ML estimates (not first-principles results)

According to ML-DFT-r2SCAN, CdAl2SiP4 (I-42m) has an electron effective mass m* of 0.4 m₀.

At the ML-r2SCAN+rVV10 level, Cs4MnZn3In4Se4S8 (P-1) shows an electron effective mass m* of 0.3 m₀.

At the ML-r2SCAN+rVV10 level, C₁₆H₁₄CoN₄O₂Fe₂ (#14) shows an electron effective mass m* of 14 m₀.

At the ML-r2SCAN+rVV10 level, Ba₃Sb₄Se₉ (#14) shows an electron effective mass m* of 0.7 m₀.

At the ML-DFT-r2SCAN level, Li6InN3 (Cc) shows an electron effective mass m* of 0.3 m₀.

At the ML-DFT-r2SCAN level, Ba₃SeO₆ (#129) shows an electron effective mass m* of 0.6 m₀.

At the ML-r2SCAN+rVV10 level, Cs₂ErInBr₄Cl₂ (#14) shows an electron effective mass m* of 1.2 m₀.

According to ML-DFT-r2SCAN, TiInGa₃F₁₂ (#82) has an electron effective mass m* of 16 m₀.

According to ML-DFT-r2SCAN, Ba₃LaNb₃O₁₂ (#160) has an electron effective mass m* of 2.0 m₀.

According to ML-DFT-r2SCAN, LiB₁₃C₂ (#74) has an electron effective mass m* of 0.8 m₀.

At the ML-HSE06 with spin-orbit coupling where it matters, over all directions level, Bi₂SSe₂ (#109) (carriers: electrons) shows an electron effective mass m* of 0.19 m₀.

According to ML-DFT-r2SCAN, Y₆ZnPt₆S₂O₂₅ (#5) has an electron effective mass m* of 3 m₀.

According to ML-r2SCAN+rVV10, Rb₂AgI₃ (#71) has an electron effective mass m* of 0.4 m₀.

At the ML-DFT-r2SCAN level, SrCa3MgNb4Hg3O18 (P1) shows an electron effective mass m* of 0.8 m₀.

At the ML-HSE06 with spin-orbit coupling where it matters, over all directions level, CsY3Cu2Te6 (C2/m) shows an electron effective mass m* of 0.5 m₀.

At the ML-r2SCAN+rVV10 level, TmLuCl₆ (#5) shows an electron effective mass m* of 2.0 m₀.